* ScSmBr3 (C2/m): ML-r2SCAN optical dielectric constant calculated with r2SCAN 7.35
* LaVSe3 (P1): ML-r2SCAN optical dielectric constant calculated with r2SCAN 12.1
* AgZn19Ge20N40 (P1): ML-HSE06 clamped-ion dielectric permittivity ε(∞) 5.75
* CrAlMg2Rb2Cl12 (Pca21): ML-HSE06 clamped-ion dielectric permittivity ε(∞) 2.67
* Hf2NdF11 (Ibam): ML-r2SCAN optical dielectric constant calculated with r2SCAN 2.26
* Ca3CrMo2O12 (Pca21): ML-r2SCAN clamped-ion dielectric permittivity ε(∞) 3.55
* WMgNa4O6 (P-1): ML-r²SCAN0 clamped-ion dielectric permittivity ε(∞) 3.04
* ZnZrMg14CaAs2O21 (P4/mmm): ML-HSE06 clamped-ion dielectric permittivity ε(∞) 3.55
* RbCrI3 (C2/c): ML-HSE06 clamped-ion dielectric permittivity ε(∞) 3.84
* PbZn3Al8Sn4N16 (I-4m2): ML-r2SCAN optical dielectric constant calculated with r2SCAN 6.40
* Fe4Tl9Sr3O4F19 (P-42m): ML-r²SCAN+U and HSE06 clamped-ion dielectric permittivity ε(∞) 3.43
* NaAsF6 (R-3): ML-HSE06 clamped-ion dielectric permittivity ε(∞) 1.86
* CrCdLa3S7 (P63): ML-HSE06 clamped-ion dielectric permittivity ε(∞) 6.56
* SrGeSeS2 (P212121): ML-r2SCAN clamped-ion dielectric permittivity ε(∞) 5.29
* HfInScF6 (P3m1): ML-r²SCAN and r²SCAN+rVV10 clamped-ion dielectric permittivity ε(∞) 3.15
* GdK3BSb3O12 (P-4): ML-r2SCAN clamped-ion dielectric permittivity ε(∞) 3.34
* AlN2H6F3 (C2/m): ML-r2SCAN optical dielectric constant calculated with r2SCAN 2.16
* Ba2AlO3F (P4/nmm): ML-r2SCAN optical dielectric constant calculated with r2SCAN 3.44
* RaBr2 (Fm-3m): ML-HSE06, on the structure from r²SCAN+rVV10 electronic contribution to the relative permittivity at the HSE06 level 3.08
* Ag2CaSiSeS3 (Cm): ML-r²SCANh clamped-ion dielectric permittivity ε(∞) 5.49
* NbNiCaSrO6 (Pc): ML-HSE06, on the structure from r²SCAN+U electronic contribution to the relative permittivity at the HSE06 level 6.44
* Nb4SnCa6O18 (R-3m): ML-r2SCAN clamped-ion dielectric permittivity ε(∞) 4.52
* Zr4Mn2Sr2BaO14 (C2): ML-HSE06 clamped-ion dielectric permittivity ε(∞) 4.52
* Li28Zr17N32 (Cm): ML-r2SCAN optical dielectric constant calculated with r2SCAN 6.94
* Li2Si2O5 (Ccc2): ML-r2SCAN optical dielectric constant calculated with r2SCAN 2.41
* MnBiO5 (C2/c): ML-HSE06 clamped-ion dielectric permittivity ε(∞) 5.16
* Ca5GeS6 (C2/m): ML-HSE06 clamped-ion dielectric permittivity ε(∞) 5.38
* V2TiBaO8 (P-1): ML-PBEsol+U clamped-ion dielectric permittivity ε(∞) 4.58
* MoTl6O12 (R-3): ML-r2SCAN optical dielectric constant calculated with r2SCAN 7.40
* NaV2O5 (P-1): ML-HSE06 clamped-ion dielectric permittivity ε(∞) 4.20
* elpasolite SmNaRb2F6: ML-r2SCAN optical dielectric constant calculated with r2SCAN 2.05
* K2Pb3O8 (Cmcm): ML-HSE06 clamped-ion dielectric permittivity ε(∞) 3.76